Compound & Symmetry & Method & Static relative permittivity \\
\hline
ScTe$_{2}$SbO$_{9}$ & C2/c & ML-DFT (r2SCAN) & 18 \\
Zr$_{2}$SnO$_{6}$ & P$\bar{3}$1m & ML-DFT (r2SCAN) & 26 \\